Estimates, from a fitted model

Columns: ML-estimated band gap [eV]; ML-estimated bulk modulus B [GPa]; ML-estimated fusion temperature [K]; ML-estimated ΔH_f [eV/atom]; ML-estimated thermal conductivity κ [W/(cm K)]
tetragonal Lu<sub>0.37</sub>Pr<sub>0.63</sub>VO<sub>4</sub> (I4<sub>1</sub>/amd), 3.44 121 1986 -3.1 0.062
Yb<sub>0.24</sub>Dy<sub>0.76</sub>VO<sub>4</sub>, 3.58 136 2022 -3.2 0.057
cubic AgBi<sub>2</sub>Br<sub>7</sub> (Fd-3m), 2.31 21.3 624 -0.70 0.00275
RbMg2BCl2O3, 7.23 30.2 1192 -2.7 0.0266
Cs2SrSm2Si2O9, 5.75 76 1800 -3.3 0.0121
Zn1.1Ga1.65Bi0.15Ge0.1O4, 4.12 171 1672 -2.1 0.0470
BaPO, 1.65 51 1543 -2.1 0.0203
KMn(BO2)3, 4.60 62 1231 -2.6 0.0318
GeAs<sub>4</sub>S<sub>8</sub>, 2.13 18.5 656 -0.22 0.0134
KCuN<sub>2</sub>O<sub>6</sub>, 3.04 20.2 612 -0.74 0.0164
Cs13P4N10F3, 2.79 22.7 831 -1.0 0.0070
Ca<sub>3</sub>Ti<sub>2</sub>Si<sub>2.92</sub>Ge<sub>0.08</sub>O<sub>12</sub>, 1.73 143 1927 -3.3 0.0400
CuGa<sub>2</sub>AsSe<sub>2</sub>, 1.27 68 1267 -0.52 0.0402
P63/mmc MoS1.42Se0.58, 1.77 54 1517 -0.9 0.385
La<sub>3</sub>B<sub>11</sub>O<sub>21</sub>, 7.56 126 1506 -3.0 0.053
CaSb<sub>4</sub>Te<sub>4</sub>Se<sub>3</sub>, 0.55 41.4 965 -0.46 0.0073
Cs<sub>1.98</sub>K<sub>0.02</sub>ZnBi<sub>2</sub>Se<sub>5</sub>, 1.30 21.1 1036 -0.8 0.00366
hexagonal EuIn<sub>2</sub>Rh<sub>0.04</sub>As<sub>1.96</sub> (P6<sub>3</sub>/mmc), 0.11 52 1297 -0.74 0.0305
Sb<sub>4</sub>Ge<sub>3</sub>O<sub>12</sub>, 4.14 37.5 1147 -1.7 0.0304
LaScTe<sub>2</sub>O, 1.05 56 1694 -2.4 0.0148
Cs<sub>2</sub>CuH<sub>4</sub>S<sub>2</sub>O<sub>2</sub>, 2.70 16.2 649 -1.0 0.0074
Mg<sub>0.1</sub>AgHg<sub>0.9</sub>AsS<sub>3</sub>, 1.95 33.6 765 -0.23 0.00360
KZn4Al5Se12, 3.00 35.9 1314 -1.1 0.0149
HfS<sub>1.87</sub>Te<sub>0.13</sub>, 1.32 38.6 1734 -1.7 0.0400